Output of a DFT surrogate for known or invented materials (not calculations):

formula, symmetry, system, method, result
orthorhombic Tl2Mg2O5, Pna21, -, ML-r2SCAN, hole density-of-states effective mass 5.4 m_0
NaZn(SO4)F, C2/c, -, ML-r2SCAN, estimated minimum direct band gap 5.50 eV
tetragonal LaCu2AlSi, P4/nmm, -, ML-r2SCAN, compressional wave velocity 5.57 km/s
triclinic Sr2Zn5CdIn2Te11, P-1, -, ML-r2SCAN+rVV10, energy separation to the next conduction band 0.28 eV
trigonal Ra2AlGaI2O12, P312, -, ML-r2SCAN, "Eg (r2SCAN, no SOC) 3.16 eV"
hexagonal RbGa2PbTe2, P63/mmc, -, ML-r2SCAN+rVV10, mass density 5.87 g/cm^3
rhombohedral MgMnZr2O6, R3, at 300 K, ML-r2SCAN+U, phonon frequency below which 50% of the heat is carried 66.9 cm-1
monoclinic Rb3U2NpS6, P2, -, ML-r2SCAN+rVV10, imaginary dielectric function ε2 (interband only) at 5 eV 4.39